Estimates, from a fitted model

For each compound: ML-estimated compression modulus [gigapascals]; ML-estimated melting point T_m [K]; ML-estimated Debye temperature Θ_D [K]; ML-estimated formation enthalpy per atom [eV/atom]; ML-estimated polycrystalline Young's modulus [GPa]
Sr5Lu2O8, 98 2428 380 -3.36 145
Cd3PdN, 98 1000 230 -0.12 105
FePb, 58 1152 210 0.16 92
SrLi2, 12.1 547 200 -0.02 11.1
Sr3LaFe2O8, 123 1791 420 -2.75 145
LaOs4Ge12 (Im-3), 145 1580 340 -0.25 179
Rb2MgC2O6, 49.8 1017 360 -2.14 66
ZrCoAs, 166 1954 440 -0.93 237
HgSc2S4, 83 1628 260 -1.62 70
MgSb (Pbca, orthorhombic), 42.0 983 250 -0.37 58
Mn3Cr2O8, 155 1805 550 -2.13 176
Ca2NiTeO6, 151 1957 490 -2.27 172
KOs2As2 (I4/mmm, tetragonal), 54 1551 210 -0.22 75
CaYbC4N7, 65 1263 400 -0.58 85
KC3, 26.6 1054 280 0.11 31.8
CaTiSe3, 55 1317 240 -1.58 63